Estimates, from a fitted model

Columns: ML-estimated fundamental band gap [eV]; ML-estimated characteristic Debye temperature [kelvins]; ML-estimated electronic dielectric constant
Sb0.4Bi1.6TeSe2 | 0.20 175 28.8
Tl2GeS3 | 2.09 145 6.7
SrPdCuS₃ | 1.13 262 8.2
Fe13Tl3O21 | 1.84 428 5.7
trigonal HfS₁.₆Te₀.₄ (#164) | 1.16 214 8.3
orthorhombic CuPPbSe₃ (#31) | 1.44 179 9.8
Sr5Nb4HCO17 | 3.76 413 3.96
KTe₁₂Cd₄Ga₅ | 1.58 161 7.8
Cs3Nb3B2O12 | 3.67 378 4.04
Ba2As0.6Sb1.4S5 | 1.80 211 6.2
Sr8.007Ge2.043Bi7.1541In0.7949Se24 | 0.87 193 10.6
CsEu₀.₉₈Er₀.₀₂Cl₃ | 2.89 168 2.61
KEr3O5 | 5.28 377 3.59
TiNi₀.₇₅Cu₀.₂₅W₀.₀₂₈O₃ | 2.23 569 5.2
CsCrS₂ | 1.65 249 5.7
GaP0.3Sb0.7 | 1.00 308 12.8